* Ba2Pt2Zn3 (C2/m): ML-r2SCAN plasma frequency ωp 3.7 eV
* V5Mn2O12 (C2/m): ML-r2SCAN plasma frequency ωp 0.8 eV
* Li2AgIn (F-43m): ML-r2SCAN plasma frequency ωp 7.7 eV
* ScV4Ru5 (P4/mmm): ML-r2SCAN plasma frequency ωp 3.8 eV
* PdInSn (F-43m): ML-r2SCAN plasma frequency ωp 7.2 eV
* TiVTe4 (C2/m): ML-r²SCAN+rVV10 plasma frequency ωp 2.5 eV
* Ca4MgAg5 (P4/mmm): ML-r2SCAN plasma frequency ωp 5.8 eV
* CaFeIrP2 (I-4m2): ML-r2SCAN plasma frequency ωp 2.4 eV
* RhPdBi2 (P-3m1): ML-r2SCAN plasma frequency ωp 6.2 eV
* Mn4Zn2Ni5Ir6Rh3 (Cmmm): ML-r2SCAN plasma frequency ωp 3.4 eV
* CaPt3O8 (Fmmm): ML-r2SCAN plasma frequency ωp 1.2 eV
* Ba2Pt4CuGe3 (P-4m2): ML-r2SCAN plasma frequency ωp 4.2 eV
* CuAu3GaAl (P2_1/m): ML-r2SCAN plasma frequency ωp 6.0 eV
* La2Ce3AcN6 (C2/m): ML-r2SCAN plasma frequency ωp 2.2 eV
* Mg9GaSn2 (P4/mmm): ML-r2SCAN plasma frequency ωp 6.5 eV
* Y3Al4Ga3CuAu (P1): ML-r2SCAN plasma frequency ωp 3.3 eV
* Sb4MnGe6 (Cc): ML-r²SCAN+rVV10 plasma frequency ωp 1.2 eV
* CaRh4Zn6 (P6/mmm): ML-r2SCAN plasma frequency ωp 4.1 eV
* Ba4Ca16Zn5Pt6 (P6_3mc): ML-r2SCAN plasma frequency ωp 1.5 eV
* CaPd2Cu (I4/mmm): ML-r2SCAN plasma frequency ωp 4.9 eV
* Ti8Mn12AlSi3 (P21/m): ML-r2SCAN plasma frequency ωp 1.9 eV
* Zr2Nb2Pd (I4/mmm): ML-r2SCAN plasma frequency ωp 4.7 eV
* CuNi2Sc3(PO4)6 (R3): ML-r²SCAN+U plasma frequency ωp 0.4 eV
* NiTi3S6 (R-3): ML-r2SCAN plasma frequency ωp 2.0 eV
* FeIn2 (I4_1/amd): ML-r2SCAN plasma energy ħω_p (r2SCAN) 3.1 eV
* TiIrFIn (F-43m): ML-r2SCAN plasma frequency ωp 3.2 eV
* La2Sc3Ni5 (Pmm2): ML-r2SCAN plasma frequency ωp 2.9 eV
* Re2C (Pbcm): ML-r2SCAN plasma energy ħω_p (r2SCAN) 4.7 eV
* MoCo6Cu (P4/mmm): ML-r2SCAN plasma frequency ωp 3.9 eV
* SrCuZn2 (Cmcm): ML-r2SCAN plasma frequency ωp 5.1 eV
* Al4SnS3 (I4/mmm): ML-r²SCAN+rVV10 plasma frequency ωp 4.7 eV
* V5Fe6Al (Immm): ML-r2SCAN plasma frequency ωp 3.2 eV